ML estimates for real and hypothetical materials.

Crystal  Symmetry  Theory  Result
InAs₁₋ₓPₓ (x = 0.0625)/InAs₁₋ₓPₓ (x = 0.375) (substrate: InAs₀.₅P₀.₅(001))  -  ML-HSE06 + SOC  estimated first layer's gap 0.376 eV
V₃Si₆Te₁₆Se₈  P-4m2, No. 115  ML-r2SCAN+U  elastic constant (C13) 10 GPa
BeAl intermetallic  Pm-3m, No. 221  ML-r2SCAN  interband ε2 (2 eV) 31.4
Na₂MgSn₂Br₈ (sodium magnesium tin bromide)  Imm2, No. 44  ML-r2SCAN+rVV10 shifted to the HSE06 gap  onset of direct absorption at 1 per μm 2.89 eV